compound & theory & interfacial energy γ [J/m^2] \\
\hline
V₃Pd/Si(100) interface & ML-r2SCAN & 0.23 \\
TiRh₃/Si(111) interface & ML-r2SCAN & -1.24 \\
ScGa₂/Si(110) interface & ML-r2SCAN & 0.66 \\
Au₃Cu/Si(111) interface, with Zn segregation & ML-r2SCAN & 0.41 \\